# Properties predicted by machine learning for real and hypothetical materials (not first-principles results)

the Al7TlN8(910) surface [#8] was studied in ML-r²SCAN, where its specific surface energy equals 2.09 J/m2. Within ML-r²SCAN, barium iodate (Ba(IO3)2) [#19] is found to have a high-frequency dielectric constant of 3.48.